Surrogate-model predictions

Within ML-r2SCAN+rVV10, La(111) on SrMoO3(110) (cubic perovskite structure) (remark: this method has passed no lab check, and failed one on pairs that react) is found to have a work of separation of 2.6 J/m². Cmcm Zr3AlN(001) on I4/m CsAgO(110) was studied in ML-r2SCAN+rVV10 (remark: this method failed a lab check: work of separation), where its work of separation equals 2.6 J/m². Within ML-r2SCAN+rVV10, Pm-3m VRh3(111) grown on C2/m NbSb2(10-1) is found to have a work of separation of 2.6 J/m². Cmce KO(111) grown on R-3c GaF3(0001) was studied in ML-r2SCAN+rVV10, where its work of separation equals 0.9 J/m².